1. LaBe3PON4 (P2_1): ML-r²SCAN+rVV10 shear modulus 129 GPa
2. Fe9Lu2Tm (R-3m): ML-r²SCAN shear modulus 61 GPa
3. In3CuNi2Sc3 (P-62m): ML-r²SCAN shear modulus 50 GPa
4. Sr2CuGa2O6 (P2_1/c): ML-r²SCAN+U shear modulus 38.8 GPa
5. Ir4Ni4Fe6GaIn (C2): ML-r²SCAN shear modulus 76 GPa
6. ordered LaIn0.2Ga0.8 (P4/mmm): ML-r²SCAN shear modulus 25.6 GPa
7. Zn2Ag13 (C2/m): ML-r²SCAN shear modulus 27.4 GPa
8. HfY4Sb2N2 (R-3m): ML-r²SCAN shear modulus 53 GPa